# A fitted model's guesses for real and hypothetical materials

Calculations on K2NaAg3(CN)6 in #162 with ML-r²SCAN yield a modulus of elasticity in shear of 6.1 GPa.
Calculations on BiSbTe4Rh4 in #137 with ML-r2SCAN+rVV10 yield a modulus of elasticity in shear of 49 GPa.